Estimates, from a fitted model

# ML-estimated a lattice parameter [nm]; ML-estimated thermal conductivity [W m⁻¹ K⁻¹]; ML-estimated formation enthalpy [eV/atom]
TiB12 (Fm-3m, No. 225), 0.703 48.1 -0.23
CaIn3 (Pm-3m, No. 221), 0.4472 56 -0.41
Y2SbS2 (I4/mmm, No. 139), 0.4041 12.7 -1.92
Ba0.64Sr0.36LiF3 (Pm-3m, No. 221), 0.4054 2.21 -3.81
C12Se (R-3m), 0.649 40.7 0.14
Cu0.007Sn0.84Pd2.456Au0.697 (Pm-3m, No. 221), 0.3929 34.4 -0.42
Tb3CoAlSe7 (P6_3, No. 173), 0.973 0.94 -1.58
Sc2TiRh5B2 (P4/mbm), 0.946 20.8 -0.92